Surrogate-model predictions

* orthorhombic Ir2Si(100)/orthorhombic CoB(210) interface: ML-r²SCAN+rVV10 work of separation 4.42 J m-2
* hexagonal PbI2(0001)/cubic Ge(111) interface: ML-r²SCAN+rVV10 work of separation 0.32 J m-2